Estimated by a model fitted to DFT

1. bcc Mo, Nb(Mo) diffusing via V(Mo): estimated r2SCAN long-range migration barrier 1.5 eV
2. Ge, Ta atom at an interstitial site with charge +2, diamond-cubic: ML-r2SCAN activation energy for migration 1.57 eV
3. β-Ga2O3, +1 state of the Mn_Ga-V_Ga pair: estimated r2SCAN kinetic barrier to long-range diffusion 2.72 eV
4. C (space group Fd-3m), interstitial Pd diffusion, diamond-cubic, charge +2: estimated r2SCAN diffusion barrier 3.61 eV
5. NiSi, Sc_Si bound to a nearest-neighbour Si vacancy, orthorhombic: surrogate r2SCAN activation energy for migration 1.77 eV
6. YF3, Sb(i), q = -1, orthorhombic: surrogate HSE06 diffusion barrier 0.6 eV
7. Si, Mn_Si with a neighbouring V_Si carrying total charge +2, diamond-cubic: ML-predicted HSE06 migration enthalpy 1.78 eV
8. ZnTe, Sn in interstitial configuration [0], zinc-blende: ML-r2SCAN kinetic barrier to long-range diffusion 0.72 eV